HfFePtAl [F-43m], (110) surface; ML-r2SCAN meta-GGA; vacuum work function 4.34 eV
silver monochloride(11-23) surface [#194]; ML-r2SCAN+D4; ionization potential (IP) 6.28 eV
CsCuTc₂O₈ [#147], 300 K; ML-r2SCAN meta-GGA; lattice thermal conductivity κl in the absence of isotopic disorder 0.85 W m-1 K-1
NbH₂ contact on Ge (100); ML-r2SCAN with HSE06 band edges (remark: this method failed a lab check); n-type Schottky barrier height 0.55 eV
interface of InₓGa₁₋ₓN (x = 0.1875) with MgₓZn₁₋ₓO (x = 0.375) on a (10−10) Al₀.₅Ga₀.₅N substrate; ML-HSE06+SOC (remark: this method failed a lab check); ΔEc (Mg₀.₃₇₅Zn₀.₆₂₅O relative to In₀.₁₈₇₅Ga₀.₈₁₂₅N) 0.60 eV
interface of KₓNa₁₋ₓTaO₃ (x = 0.5) with SrSnO₃ on a (001) BiScO₃ substrate; an ML model of a dielectric-dependent hybrid+SOC (remark: this method failed a lab check); ΔEc (SrSnO₃ relative to K₀.₅Na₀.₅TaO₃) 0.04 eV
La₁₂Ta₃NbO₂₈ [#1]; ML-r2SCAN meta-GGA; ion-clamped dielectric constant (r²SCAN) 4.34
LiMg₄CoF₁₂ [#11]; ML-r2SCAN+D3; G 46.6 GPa